{"compound": "Ca4PdGa", "space_group": "C2/c", "method": "ML-r²SCAN", "elastic constant (C13) [GPa]": 21}